Surrogate-model predictions

With ML-estimated r2SCAN+rVV10, we obtain for rhombohedral B13C2(0001) with a cubic lanthanum(111) overlayer a work of separation W_sep of 3.84 J m-2.

With ML-estimated r2SCAN+rVV10, we obtain for pyrochlore gadolinium titanate (110) with an orthorhombic dimolybdenum carbide (111) overlayer (remark: this method failed a lab check: work of separation) a work of separation W_sep of 1.65 J m-2.

Calculations on orthorhombic ruthenium diarsenide (001) with a ζ-Fe2N-type ditungsten carbide (010) overlayer with ML-estimated r2SCAN+rVV10 (remark: this method failed a lab check: work of separation) yield a work of separation W_sep of 3.55 J m-2.

Calculations on MgCu2-type NdPt2(111) with an α-Ti3SiC2(0001) overlayer with ML-estimated r2SCAN+rVV10 yield a work of separation W_sep of 4.23 J m-2.

Calculations on aluminum(001) bonded to baddeleyite-structured hafnium oxide (111) with ML-estimated r2SCAN+rVV10 (remark: this method failed a lab check: a work of adhesion's change between two substrates) yield a work of separation W_sep of 1 J m-2.

Calculations on orthorhombic scandium(III) sulfide (001) with a hexagonal scandium diboride (11-20) overlayer with ML-estimated r2SCAN+rVV10 (remark: this method failed a lab check: work of separation) yield a work of separation W_sep of 1.79 J m-2.

With ML-estimated r2SCAN+rVV10, we obtain for cubic germanium telluride (111) with a bct indium(101) overlayer (remark: this method failed a lab check: work of separation) a work of separation W_sep of 0.68 J m-2.

Calculations on orthorhombic BiTi8O7(010) with a hexagonal cadmium(0001) overlayer with ML-estimated r2SCAN+rVV10 yield a work of separation W_sep of 1 J m-2.

With ML-estimated r2SCAN+rVV10, we obtain for cubic strontium fluoride (110) with a tetragonal bismuth oxychloride (001) overlayer a work of separation W_sep of 0.36 J m-2.

With ML-estimated r2SCAN+rVV10, we obtain for tetragonal Rb2HgO2(110) with a monoclinic niobium diantimonide (20-1) overlayer (remark: this method failed a lab check: work of separation) a work of separation W_sep of 0.61 J m-2.

With ML-estimated r2SCAN+rVV10, we obtain for tetragonal CdZnTe2(112) [zincblende (110)] with a tetragonal manganese dioxide (110) overlayer a work of separation W_sep of 1.05 J m-2.

Calculations on tetragonal PZT 50/50 (110) [perovskite (100)] with a chalcopyrite magnesium germanium arsenide (100) overlayer with ML-estimated r2SCAN+rVV10 yield a work of separation W_sep of 1.49 J m-2.

Calculations on monoclinic HgCdO2(11-1) with a face-centered cubic rhodium(111) overlayer with ML-estimated r2SCAN+rVV10 (remark: this method failed a lab check: work of separation) yield a work of separation W_sep of 1.72 J m-2.

Calculations on Fm-3m Cu(100) on P63/mmc Lu(10-11) with ML-estimated r2SCAN+rVV10 yield a work of separation W_sep of 3.19 J m-2.

Calculations on CsCl-type ErMg(100) with an orthorhombic Pd3S(001) overlayer with ML-estimated r2SCAN+rVV10 yield a work of separation W_sep of 4.36 J m-2.

With ML-estimated r2SCAN+rVV10, we obtain for tetragonal iron palladium (001) with a cubic LaZn(111) overlayer a work of separation W_sep of 2.98 J m-2.

With ML-estimated r2SCAN+rVV10, we obtain for tetragonal lanthanum oxytelluride (101) with a monoclinic CuNbO3(110) overlayer a work of separation W_sep of 0.9 J m-2.

Calculations on titanium disilicide (111) (Fddd) with a B35 CoSn(10-10) overlayer with ML-estimated r2SCAN+rVV10 yield a work of separation W_sep of 2.78 J m-2.

Calculations on CsCl-type HoRh(100) with a L12 PaIr3(100) overlayer with ML-estimated r2SCAN+rVV10 yield a work of separation W_sep of 4.81 J m-2.

With ML-estimated r2SCAN+rVV10, we obtain for rhombohedral barium hexafluorostannate (01-12) with a cubic HoTl(100) overlayer (remark: this method failed a lab check: work of separation) a work of separation W_sep of 3.58 J m-2.

Calculations on monoclinic indium tantalate (010) with a MgCu2-type HfMo2(111) overlayer with ML-estimated r2SCAN+rVV10 (remark: this method failed a lab check: work of separation) yield a work of separation W_sep of 3.02 J m-2.

With ML-estimated r2SCAN+rVV10, we obtain for Hf(0001) on BN(110) (zinc blende structure) (remark: this method failed its lab check) a work of separation W_sep of 2.8 J m-2.

With ML-estimated r2SCAN+rVV10, we obtain for B2 thorium monotelluride (110) with an orthorhombic Ta5B6(111) overlayer a work of separation W_sep of 2.73 J m-2.

Calculations on face-centered cubic gold(100) with a tetragonal TiGa3(112) overlayer with ML-estimated r2SCAN+rVV10 yield a work of separation W_sep of 2.48 J m-2.